Estimates, from a fitted model

For each compound: ML-estimated Young's modulus [GPa]; ML-estimated atomic volume Ω [Å³]; ML-estimated compression modulus [GPa]; ML-estimated Debye θ [K]; ML-estimated hardness [GPa]
Ge2H2O3 (space group #148): 31.2, 13.4, 16.9, 280, 2.3
Ce3Pt2B2N3: 185, 14.7, 161, 300, 11
Co2.7Ti0.3NiGe8: 157, 15.0, 134, 370, 7.0
AlCu3N: 161, 11.4, 138, 350, 6.4
Co2WB4: 440, 8.3, 303, 680, 14
Sm3Ir2Ru2: 106, 20, 131, 210, 4.8
Ti4BeCu3O12 (space group #204): 250, 9.7, 206, 610, 10
Sr2YNi3O7: 170, 12.2, 130, 430, 9
Ti3Si0.9Ge0.1C2: 335, 12.0, 183, 780, 3.4
La0.66Y0.34Ni5: 166, 14.1, 136, 360, 5.1
HN0.81O0.19: 17.6, 8.6, 12.7, 320, 0.68
hafnium pyroarsenate: 113, 14.6, 75, 400, 6.1
C13.3Br0.7H10: 12.3, 10.5, 9.1, 260, 1.8
GaBMo: 325, 11.9, 223, 560, 9
Rb15In4: 4.06, 69, 4.17, 75, 0.27
MgFe2B2: 230, 10.0, 144, 610, 10
HfCoAs: 238, 14.9, 176, 370, 7.1
Ti0.8V0.2C (space group #225): 469, 10.2, 249, 910, 33
LiCoNi: 113, 11.9, 101, 380, 2.4
AuC0.9506N0.0294: 73, 15.7, 78, 190, 4.2
AlAu2Er: 74, 18.8, 117, 180, 3.4
CoSi3: 209, 13.4, 139, 600, 9
Tc0.85Re0.15 (space group #194): 358, 14.3, 303, 440, 4.9
Ho2Lu3O16Pr3Si2: 170, 13.5, 149, 400, 9